Within ML-r²SCAN, the (001) face of monoclinic Ca$_4$Ni$_2$Zn$_3$ (C2/m) is found to have a workfunction of 2.80 eV.

monoclinic Cr$_4$CdNi$_3$O$_{16}$ (C2/c) was studied in ML-r2SCANh, where its ΔH$_f$ equals -1.64 eV atom⁻¹.

orthorhombic La$_3$Au$_2$Si$_3$ (Cmcm) was studied in ML-r²SCAN, where its shear modulus μ equals 43.6 GPa.

monoclinic Ca$_3$MgBi$_2$I$_2$ (Cc) was studied in ML-r²SCAN, where its estimated E$_{gap}$ equals 1.53 eV.

Within ML-HSE06 with spin–orbit coupling, the In$_{0.625}$Al$_{0.1875}$Ga$_{0.1875}$As–Al$_{0.75}$Ga$_{0.25}$As$_{0.5}$Sb$_{0.5}$ heterointerface on a (110) InP substrate (remark: this method failed a lab check) is found to have a conduction band step from the first layer to the second layer of 0.79 eV.

rhombohedral La$_{12}$Y$_6$Sc (R$\bar{3}$) was studied in ML-r²SCAN, where its shear modulus μ equals 15.4 GPa.

Within ML-r2SCAN with HSE06 band edges, the ZnO(0001)–PdGe interface (remark: this method failed a lab check) is found to have an electron barrier height of 0.20 eV.

the β-AlGaO$_3$–β-Al$_{1.5}$In$_{0.25}$Ga$_{0.25}$O$_3$ heterointerface on a (001) β-Al$_{0.25}$Ga$_{1.75}$O$_3$ substrate was studied in an ML model of a dielectric-dependent hybrid with spin–orbit coupling (remark: this method failed a lab check), where its conduction band step from the first layer to the second layer equals -0.04 eV.

Within an ML model of a dielectric-dependent hybrid with spin–orbit coupling, the Sr$_{0.5}$Pb$_{0.5}$SnO$_3$–PbZr$_{0.25}$Sn$_{0.75}$O$_3$ heterointerface on a (001) BiScO$_3$ substrate (remark: this method failed a lab check) is found to have a valence band step from the second layer to the first layer of -0.10 eV.

cubic NiBi$_2$ (Fm$\bar{3}$m) was studied in ML-r2SCAN+rVV10, where its ΔH$_f$ equals 0.06 eV atom⁻¹.

The (001) face of orthorhombic Cs$_3$WH$_7$ (Fmm2) was studied in ML-r²SCAN, where its E$_{surf}$ equals 0.12 J/m².

Within ML-r2SCAN+rVV10 with HSE06 band edges, Pmn21 Cu3PSe4(010) on R-3c CaCO3(0001) is found to have a valence band step from the substrate to the film of 2.36 eV.

amorphous La0.5Ca0.5O1.5N0.17 on 4H-SiC was studied in ML-r2SCAN with hybrid band edges (remark: a learned potential made the glass; this method failed a lab check), where its conduction band offset (insulator relative to the semiconductor) equals -0.27 eV.

Within ML-r²SCAN, the InGaAs$_2$(001)–CoPt interface is found to have a specific interfacial energy of 0.76 J/m².

rhombohedral CsNaAs (R$\bar{3}$m) was studied in ML-r²SCAN, where its estimated E$_{gap}$ equals 0.24 eV.

trigonal TeSb$_2$O$_6$ (P$\bar{3}$1m) was studied in ML-r²SCAN, where its shear modulus μ equals 49.0 GPa.